Neural-network predictions for real and hypothetical materials

compound & space group & theory & spin-splitting parameter α of the valence band [eV Å] \\
\hline
Rb$_2$Pb$_2$Se$_3$ (rubidium lead selenide) & P2$_1$/c & ML-r²SCAN with spin–orbit coupling & 0.0000 \\
Sr$_6$Pu$_2$UPb$_3$S$_{18}$ & C2 & ML-r²SCAN with spin–orbit coupling & 0.1203 \\
Lu$_4$Sn$_3$O$_{12}$ (lutetium tin oxide) & P$\bar{1}$ & ML-r²SCAN with spin–orbit coupling & 0.0000 \\
C$_6$K$_4$O$_2$N$_2$ & P$\bar{1}$ & ML-r²SCAN with spin–orbit coupling & 0.0000 \\
Ra2PbCeO6 & R-3 & ML-r²SCAN with spin–orbit coupling & 0.0000 \\
P$_{12}$H$_9$AuBr$_3$As$_3$ & P$\bar{1}$ & ML-r²SCAN with spin–orbit coupling & 0.0000 \\
CsTl$_2$Ge$_2$Cl$_7$ & C2/m & ML-r²SCAN with spin–orbit coupling & 0.0000 \\
C$_{13}$H$_{14}$FPO$_6$ & P$\bar{1}$ & ML-r²SCAN with spin–orbit coupling & 0.0000 \\
C$_{14}$H$_{15}$I$_2$HgN$_3$ & P$\bar{1}$ & ML-r²SCAN with spin–orbit coupling & 0.0000 \\
Cs$_2$SnS$_3$ (cesium tin sulfide) & P$\bar{1}$ & ML-r²SCAN with spin–orbit coupling & 0.0000 \\
Ru$_6$H$_{16}$CdN$_2$O$_{11}$ & C2/c & ML-r²SCAN with spin–orbit coupling & 0.0000 \\
AgMoO$_3$F & P2$_1$/m & ML-r²SCAN with spin–orbit coupling & 0.0000 \\